ML-DFT-r2SCAN gives copper indium antimonide (CuInSb) [F-43m] a volume-normalized absorption cross section of a small nanosphere in water (400–700 nm) of 11.5 μm²/μm³.

ML-DFT-r2SCAN predicts that Mg₄SeB₂ [Amm2] has a cohesion energy of 3.43 eV per atom.

ML-r2SCAN+rVV10 gives Zn3InBi5 [R3m] a predicted Eg^SOC of 0.00 eV.

ML-r2SCAN shifted to the HSE06 gap predicts that praseodymium zirconium fluoride (PrZr₂F₁₁) [Ibam] has a threshold energy for direct absorption of 10 per micrometer of 8.90 eV.